Predictions of a model fitted to DFT for known or invented materials (not calculations)

* tetragonal Pt$_2$Al$_3$ in I4/mmm, no. 139: ML-r2SCAN, from the Fermi surface average plasma frequency ω$_p$ 6.06 eV
* tetragonal Sr$_2$Zn$_5$In$_3$ in P$\bar{4}$m2, no. 115: ML-r²SCAN unscreened plasma frequency 5.32 eV
* tetragonal ScZr$_{12}$Zn$_3$ in P4/mmm, no. 123: ML-r²SCAN unscreened plasma frequency 2.65 eV
* GaTc9Sn3Pd5Ru2 in P-1: ML-r²SCAN unscreened plasma frequency 2.84 eV